crystal  space group  functional  result
CoMg(OH)4  C2/c  ML-r2SCAN+U+rVV10  largest atomic moment 2.63 μB
BaCoLaS4  Cm, No. 8  ML-r2SCAN+U  elastic constant (C66) 25.4 GPa